HfV26C27 (space group Fm-3m) by ML-DFT-PBEsol -> electron-phonon resistivity at 300 K 50 uOhm cm
Na3GeTe3 (space group #14) by ML-r2SCANh -> static dielectric constant 11.9
a-Al–B (39 at.% Al and 61 at.% B, 2.282 g/cm3) by ML-r2SCAN+rVV10 (remark: a learned potential made the glass) -> formation energy per atom 0.16 eV atom⁻¹
amorphous As60Al27Mg13 oxynitride with 38% N by ML-DFT-HSE06 (remark: a learned potential made the glass) -> predicted electronic gap counting tail states 3.49 eV
Cd2GeTe4 (space group P-42m) by ML-DD-r2SCANH with spin-orbit coupling -> predicted band gap 0.98 eV
a-SiO2/a-HfO2 heterostructure with a ternary oxide interlayer of 75 cation% Nd and 25 cation% Sr by ML-DFT-r2SCAN (remark: a learned potential made the glass; this method failed a lab check; the HfO2 is largely crystalline) -> threshold voltage shift -0.774 V
Cu2HgSiTe2Se2 (space group #5), Eu(Cu), growth conditions giving the lowest defect formation energy by ML-r2SCAN+rVV10 with HSE06 band edges (remark: further charges may be stable) -> formation energy for E_F in the middle of the band gap 1.87 eV
Zn2MoO4 (space group #95) by ML-r2SCAN+U -> m_h* 5.2 m_0
BaCd2WN4 (space group #121) by ML-DFT-r2SCAN -> G 38.2 GPa
YPt5Sn2 (space group #71) by ML-DFT-r2SCAN -> G 44.5 GPa
amorphous SiO2/HfO2 with an oxide layer of 75% Po and 25% Gd by ML-DFT-r2SCAN (remark: a learned potential made the glass; this method failed a lab check; the HfO2 is largely crystalline) -> threshold voltage shift -0.795 V
Al2GeTe2 (space group #156) by ML-r2SCAN+rVV10 -> electron effective mass 0.38 m_0